These calculated values have been blurred a little, so none is exact.

In the approximate r2SCAN description of a defect pair of carbon incorporated on the arsenic sublattice and a vacancy on the aluminum sublattice in zinc-blende AlAs (remark: C_As–v_Al can rearrange into a lower defect; v_Al can rearrange into a lower defect), the binding energy of the complex (C_As′ + V_Al× ⇌ (C_As–V_Al)′, energy released on pairing) is about -0.05 eV.
At the approximate HSE06 level, the binding energy of the complex (n-type limit, EF = Ec, energy released on pairing) for a defect pair of calcium incorporated on the aluminum sublattice and hafnium incorporated on the aluminum sublattice in wurtzite AlN is -0.27 eV.
In the case of a defect pair of carbon incorporated on the arsenic sublattice and a lithium interstitial in zinc-blende GaAs (F-43m), the binding energy of the complex (p-type limit, EF = Ev, energy released on pairing) from approximate HSE06 is 0.17 eV.
If approximate HSE06 is used for a defect pair of barium incorporated on the hafnium sublattice and tantalum incorporated on the hafnium sublattice in monoclinic HfO2, the resulting binding energy of the complex (Ba_Hf′′ + Ta_Hf′ ⇌ (Ba_Hf–Ta_Hf)′′′, energy released on pairing) is -0.08 eV.
The approximate HSE06 binding energy of the complex (C_O′′ + Mg_Hf′′ ⇌ (C_O–Mg_Hf)′′′′, energy released on pairing) for a defect pair of carbon incorporated on the oxygen sublattice and magnesium incorporated on the hafnium sublattice in ordered Hf0.5Zr0.5O2 (Pc, an ordered alloy) is about -1.25 eV.
In the case of a defect pair of a vacancy on the gallium sublattice and a hydrogen interstitial in zinc-blende GaP (remark: v_Ga can rearrange into a lower defect), the binding energy of the complex (V_Ga′ + H_i• ⇌ (V_Ga–H_i)×, energy released on pairing) from approximate HSE06 is 2.2 eV.
